At the ML-r2SCAN level, TiMo₃ (space group P4/mmm, no. 123) shows a bare plasma frequency ω_pl of 7.1 eV.
At the ML-r²SCAN+rVV10 with HSE06 band edges level, Fm-3m CaF₂(110) on top of I4₁/amd LuVO₄(100) shows a band offset VBM(film) − VBM(substrate) of -1.9 eV.
At the ML-r2SCAN level, TaSb₂PO₁₀ (space group Cc, no. 9) shows a high-frequency dielectric constant ε_∞ (r2SCAN) of 3.7.
At the ML-r²SCAN+rVV10 level, RbSb (space group P2₁/c, no. 14) shows a bulk modulus B_0 of 15 GPa.
According to ML-r²SCAN+rVV10, Pm-3m LiTl(110) on Immm CsS(011) (remark: this method failed a lab check) has a W_sep of 0.4 J/m².
At the ML-r²SCAN+rVV10 level, Na₉TaV₂Se₁₂ (space group Cm, no. 8) shows a shear modulus of 8 GPa.
According to ML-r²SCAN+rVV10, Rb₂AgLuCl₆ (space group Fm-3m, no. 225) has a hole effective mass m_h* of 1.1 m_e.
According to ML-HSE06+SOC, the AlAs₁₋ₓSbₓ (x = 0.4375)–InₓGa₁₋ₓP (x = 0.8125) heterointerface on In₀.₈₁₂₅Ga₀.₁₈₇₅P(110) (remark: this method failed a lab check) has a band offset VBM(first layer) − VBM(second layer) of 0.5 eV.
According to ML-r²SCAN+rVV10, amorphous Si77P13Y10 oxide (remark: a learned potential made the glass) has a formation energy E_f of -3.0 eV per atom.
According to ML-PBEsol, Sr₂Au₇Zn₁₂ (space group P-6, no. 174) has a bulk resistivity at room temperature of 28 μΩ cm.
At the ML-r²SCAN+rVV10 with HSE06 band edges level, the Fm-3m GdSb(100)/F-43m CdTe(110) interface (remark: this method failed a lab check; 4f levels left out) shows a Φ_Bn of 0.3 eV.
According to ML-r2SCAN, the NbAu–a-Al₂O₃ interface (remark: a learned potential made the glass; this method failed a lab check) has a Φ_m,eff of 4.5 eV.
According to ML-r2SCAN, Mn2Ge3Si (space group C2221) has an average linear thermal expansion coefficient at room temperature of 16 ppm/°C.
At the ML-r²SCAN+rVV10 level, Cmc2₁ Ca₃Ti₂O₇(100) on top of Cmc2₁ Bi₂SiO₅(110) (remark: this method failed a lab check) shows a W_sep of 1.2 J/m².
According to ML-r2SCAN, Fe₃Ge₄ (space group C2/m, no. 12) has a bulk resistivity at room temperature of 86 μΩ cm.
According to an ML model of the study of adsorption in HSE06+D4 (starting from r²SCAN+rVV10's structures), the (103) surface of Pd5Bi6 (space group Immm) has an energy of adsorption of oxygen from D4-corrected HSE06 of 1.2 eV.